| Crystal | Symmetry | Case | Functional | Remark | Result |
|---|---|---|---|---|---|
| Cu2LaAlTe4 | I-4 | Al vacancy, in the growth that favours it most | ML-r2SCAN+rVV10 with HSE06 band edges | further charges may be stable | defect formation energy at mid-gap 0.82 eV |
| Cu$_5$GaO$_2$ | I4/mmm, #139 | - | ML-r2SCAN+rVV10 | - | plasma frequency 3.48 eV |